A fitted model's guesses for known or invented materials (not first-principles results)

formula & space group & case & theory & remark & ionization energy [eV] \\
\hline
Sn₂Al₃F₁₇ & P-1, triclinic & (201) slab & ML-DFT (r2SCAN) & - & 9.91 \\
W₈Pr₇LaN₂₄ & Imma, orthorhombic & (013) slab & ML-DFT (r2SCAN) & 4f levels left out & 4.80 \\
InLu₂Y₃S₉ & Cm, monoclinic & (010) slab & ML-DFT (r2SCAN) & - & 5.98 \\
AlZnPSe & Pc, monoclinic & (010) slab & ML-DFT (r2SCAN) & - & 5.90 \\
FeV₂Ba₂As₃O₁₄ & R3, rhombohedral & (10-11) slab & ML-r2SCAN+U & - & 4.79 \\
MoCrSe₂S₂ & P-6m2, hexagonal & (20-21) slab & ML-r2SCAN+rVV10 & - & 5.30 \\
MoZr₃N₆ & Cmc2₁, orthorhombic & (110) slab & ML-DFT (r2SCAN) & - & 5.47 \\
Hg₃Zn₂TiNa₂S₈ & Pmn2₁, orthorhombic & (010) slab & ML-r2SCAN+rVV10 & - & 5.98 \\
Al₃TeS₆ & P-1, triclinic & (10-1) slab & ML-r2SCAN+rVV10 & - & 5.65 \\
CdSrPF & P4/nmm, tetragonal & (102) slab & ML-DFT (r2SCAN) & - & 3.67 \\
In₂MnGeP₄ & Pmn2₁, orthorhombic & (100) slab & ML-DFT (r2SCAN) & - & 5.34 \\
MoMgLuNaO₆ & Pc, monoclinic & (010) slab & ML-DFT (r2SCAN) & - & 6.48 \\
GaSr₂PN₄ & I-4, tetragonal & (100) slab & ML-DFT (r2SCAN) & - & 4.24 \\
DyOI & P4/nmm, tetragonal & (001) slab & ML-DFT (r2SCAN) & 4f levels left out & 6.77 \\
AlZnGeN₃ & R-3m, rhombohedral & (10-17) slab & ML-DFT (r2SCAN) & - & 5.18 \\
Mg3W2H18 & R-3c & (01-12) surface & ML-DFT (r2SCAN) & - & 6.70 \\